Assume the ML-estimated rigidity modulus of HfFeNi is 85 GPa. Assume the ML-estimated rigidity modulus of K6Cu(TeO5)2 is 28.8 GPa.